The following values are all machine-learning estimates of the named functional's results, rather than calculations or measurements. Some random noise has been added.

Checked the surrogate DFT-r2SCAN relaxed work of separation for the K (110)/TaN-terminated tungsten carbide-structured TaN (10-11) interface after the addition of a sheet density of 6.5e14 manganese atoms per cm² (remark: not checked against measurements) and got 0.8 J m-2.
Note that the surrogate DFT-HSE06 sequential binding energy (energy with which the preformed neutral cluster holds one further neutral interstitial) for an extra fluorine atom between lattice sites added to the vacancy-centred As4V cluster in diamond cubic silicon is 0.0 eV.
The surrogate DFT-HSE06 functional places the overall cluster binding energy (all species neutral, positive when more stable than the fully separated parts) for a vacancy with two C and one P on neighbouring lattice sites in Si-I at about 2.4 eV.
What does surrogate DFT-r2SCAN give for the energy of segregation (dopant at the optimal interface site minus dopant in the semiconductor) of CoSi on Si (110) with a single germanium atom replacing Si at the interface (remark: an idealized interface)? about 0.1 eV.
Going by surrogate r2SCAN+rVV10, the interfacial work of separation for Pt (111) bonded to La2O3 (0001) with chlorine at 5.3 atoms per nm² in between (remark: this method failed a lab check: a work of adhesion's change between two substrates) should be 0.7 J m-2.
The short answer is that the surrogate DFT-HSE06 interstitial detachment energy (cost of moving the added interstitial far from the cluster, all species neutral) for diamond-cubic germanium (Fd-3m) containing the Cr_i defect attached to the Mg2V cluster is 1.81 eV.
If surrogate DFT-HSE06 is used for substitutional Mn paired with interstitial Ru in silicon, the resulting E_bind for neutral pair from neutral constituents (positive if bound) is 2.26 eV.
